These calculated values have been blurred a little, so none is exact

## Si-I, complex of substitutional germanium on the silicon sublattice and tellurium substituting for silicon
approximate HSE06 results
energy lowering upon pairing, Ge_Si(0) + Te_Si(+1) → Ge_Si–Te_Si(+1): 0.23 eV

## α-quartz SiO2 (space group P3221), Mg_Si substitutional defect immediately neighbouring the Li interstitial
approximate HSE06 results
remark: the host may rearrange around Mg_Si–Li_i(+2); the host may rearrange around Mg_Si(+1); a lower state of Mg_Si(+1) may be missing
binding energy when E_F lies at the valence band's top: 0.08 eV

## cubic diamond (C), nearest-neighbor pair of a Si_C substitution and B at a C site
approximate HSE06 results
binding energy (positive if they attract) (between neutral defects): -0.05 eV

## β-Ga2O3, N_O-Sn_Ga complex
approximate HSE06 results
pair binding energy (N_O(0) + Sn_Ga(+1) → N_O–Sn_Ga(+1)): 0.27 eV

## zinc-blende GaSb, Si_Sb-V_Ga pair
approximate HSE06 results
remark: Si_Sb–v_Ga can rearrange into a lower defect
neutral complex dissociation energy: 0.01 eV

## InGaZnO4 (space group P2/m), Li on Zn's site next to W on In's site, an ordered alloy
approximate HSE06 results
reaction energy gain for Li_Zn(-1) + W_In(+2) → Li_Zn–W_In(+1): 0.63 eV

## Hf0.5Zr0.5O2 in hafnia's polar orthorhombic form, with Hf and Zr in alternate (001) planes, substitutional Sr on the Hf sublattice paired with an Y atom occupying a Zr site
approximate HSE06 results
binding energy of the pair in charge state -1: -0.12 eV

## wurtzite GaN, Be on Ga's site next to Zn on Ga's site
approximate HSE06 results
remark: the host may rearrange around Be_Ga–Zn_Ga(+1)
energy gain upon Be_Ga(0) + Zn_Ga(0) + h⁺ → Be_Ga–Zn_Ga(+1): 0.77 eV

## sinoite (Si2N2O), nearest-neighbour configuration of substitutional B on the Si site and N at a site normally held by O
approximate HSE06 results
energy gain upon B_Si(-1) + N_O(0) → B_Si–N_O(-1): 0.29 eV

## 4H-SiC (space group P63mc), P on C's site next to S on C's site
approximate HSE06 results
stabilization energy of the pair in P_C(+1) + S_C(0) → P_C–S_C(+1): 0.13 eV

## sapphire (Al2O3), C in place of one Al atom paired with substitutional N on the O sublattice
approximate HSE06 results
remark: the host may rearrange around C_Al(-2)
pair binding energy (C_Al(-2) + N_O(-1) → C_Al–N_O(-3)): 0.96 eV

## germanium, Ga_Ge-Sn_Ge pair
approximate HSE06 results
binding energy (positive if they attract) (between neutral defects): -0.1 eV

## monoclinic ZrO2, C_O-Ta_Zr complex
approximate HSE06 results
remark: the host may rearrange around C_O–Ta_Zr(+7); C_O–Ta_Zr(+7) may not be converged; C_O(+6) may not be converged
stabilization energy of the pair in C_O(+6) + Ta_Zr(+1) → C_O–Ta_Zr(+7): -0.95 eV

## wurtzite AlN, complex of beryllium in place of one aluminum atom and titanium at an aluminum site
approximate HSE06 results
binding energy (positive if they attract) (Be_Al(-1) + Ti_Al(0) → Be_Al–Ti_Al(-1)): 0.26 eV

## α-SnO (space group P4/nmm), missing tin atom beside yttrium in place of one tin atom
approximate HSE06 results
binding energy (positive if they attract) (Y_Sn(+1) + v_Sn(-2) → Y_Sn–v_Sn(-1)): 1.3 eV

## bulk 2H-WSe2, one N atom in place of a host Se atom and the V_Se defect side by side
approximate HSE06 results
neutral complex dissociation energy: 0.62 eV

## 2H-MoS2, P on S's site next to Ta on Mo's site
approximate HSE06 results
binding energy (positive if they attract) (between neutral defects): -0.51 eV

## wurtzite ZnO (space group P63mc), single Na atom replacing Zn immediately neighbouring a vacancy left by a missing O atom
approximate HSE06 results
remark: a level of Na_Zn may be missing
defect-pair binding energy for Na_Zn(-1) + v_O(0) → Na_Zn–v_O(-1): 0.89 eV

## antiferrodistortive SrTiO3, nearest-neighbour configuration of Sc substituting for Ti and the La_Sr substitutional defect
approximate HSE06 results
remark: sensitive to the host's soft mode; the perfect host can distort, which the reference lacks
binding energy with the Fermi level at mid-gap: -0.22 eV

## polar orthorhombic HfO2, F on O's site next to Si on Hf's site
approximate HSE06 results
remark: some electrons of F_O–Si_Hf(-5) may be the host's own; F_O–Si_Hf(-5) may not be converged; the host may rearrange around F_O–Si_Hf(-5)
binding energy (positive if they attract) (F_O(-1) + Si_Hf(-2) + 2 e⁻ → F_O–Si_Hf(-5)): 1.89 eV

## rutile TiO2 (space group P42/mnm), Ga on Ti's site next to Nb on Ti's site
approximate HSE06 results
remark: sensitive to the host's soft mode
binding energy (positive if they attract) (Ga_Ti(-1) + Nb_Ti(+1) → Ga_Ti–Nb_Ti(0)): -0.46 eV

## CuAu-I ordered InGaAs2, Si_In-Sn_In pair, an ordered alloy
approximate HSE06 results
binding energy of the +2 complex: -0.47 eV

## MgO (space group Fm-3m), N_O-V_O pair
approximate HSE06 results
defect-pair binding energy for N_O(-1) + v_O(+2) → N_O–v_O(+1): 1.38 eV

## beta-Si3N4 (space group P63/m), nearest-neighbor pair of a Ti_Si substitution and B replacing a Si atom
approximate HSE06 results
binding energy of the pair in charge state -1: -0.06 eV